# Machine-learning estimates

Cd2Sc2O5 (P4/mmm)
functional: ML-DD-RSH-CAM with spin-orbit coupling
estimated E_gap: 3.07 eV

Sr3(OH)2F4 (Pnnm)
functional: ML-r²SCAN
electron effective mass m*: 0.56 m₀